Surrogate-model predictions

Within ML-predicted HSE06, the H interstitial next to substitutional Sr on the Al site in wurtzite AlN in P63mc is found to have a complex binding energy for total charge 0 of 1.68 eV.
W on Hf's site next to interstitial Na in o-HfO2 in Pca21 was studied in estimated HSE06, where its binding energy of the -2 complex equals 1.15 eV.
The P_Si-Fe_i pair in diamond cubic Si was studied in estimated HSE06, where its neutral binding energy equals 0.01 eV.
Mn on In's site next to interstitial C in zinc-blende InP was studied in estimated HSE06, where its binding energy of the 0 complex equals 1.28 eV.
Within estimated HSE06, Ti on Zr's site next to Ti on Zr's site in monoclinic ZrO2 is found to have a charge-neutral pair binding energy of 0.11 eV.
Al on Si's site next to Sc on Zr's site in zircon-type ZrSiO4 was studied in surrogate HSE06, where its binding energy (attraction positive) for Al_Si(0) + Sc_Zr(0) → Al_Si–Sc_Zr(0) equals 0.5 eV.
The Zn_i defect paired with Li occupying one Zn site at nearest-neighbour distance in wurtzite ZnO was studied in estimated HSE06, where its binding energy associated with Li_Zn(-1) + Zn_i(+2) → Li_Zn–Zn_i(+1) equals 2.31 eV.
The Na_Si substitutional defect as a nearest neighbour of Lu on the Si sublattice in orthorhombic Si2N2O was studied in ML-HSE06, where its defect-pair binding energy for Lu_Si(-1) + Na_Si(-2) → Lu_Si–Na_Si(-3) equals -0.44 eV.
Within surrogate HSE06, C on Ge's site next to Sn on Ge's site in zinc-blende SiGe in F-43m (an ordered alloy) is found to have a binding energy of the neutral pair of 0.14 eV.
An oxygen atom occupying a gallium site paired with a Cu_i interstitial in beta-Ga2O3 was studied in ML-predicted HSE06, where its binding energy in the neutral charge state equals 3.7 eV.
Within surrogate HSE06, substitutional C on the O site immediately neighbouring the B-on-Sn substitution in cassiterite (SnO2) is found to have a defect-pair binding energy for B_Sn(-1) + C_O(+4) → B_Sn–C_O(+3) of 4.26 eV.
S on Ge's site next to interstitial Cl in germanium was studied in ML-HSE06, where its association energy for S_Ge(0) + Cl_i(0) → S_Ge–Cl_i(0) equals 1.64 eV.
Within surrogate HSE06, the S_O-H_i pair in HfZrO4 in Pc (an ordered alloy) is found to have a binding energy (positive if they attract) (S_O(-2) + H_i(-1) → S_O–H_i(-3)) of 0.52 eV.
Ga on Si's site next to interstitial N in 4H-SiC in P63mc was studied in ML-estimated HSE06, where its binding energy for E_F pinned at mid-gap equals 0.25 eV.
Within surrogate HSE06, the nearest-neighbour pair of one Nb atom in place of a host Ga atom and one Hf atom in place of a host Ga atom in wurtzite GaN in P63mc is found to have a binding energy of the +1 complex of 0.33 eV.
Within ML-HSE06, the Cu-on-Ti substitution immediately neighbouring an extra H atom between lattice sites in anatase TiO2 is found to have a E_B (neutral) of 3.14 eV.